Q: What does ML-PBEsol give for CaLaCo4Te4 (space group P-3m1)?
A: The estimated energy gap is 0.00 eV.

Task: estimate the ML-r2SCAN result for AuGaTi2Mg2 (space group R-3m, rhombohedral).
Answer: estimated energy gap 0.00 eV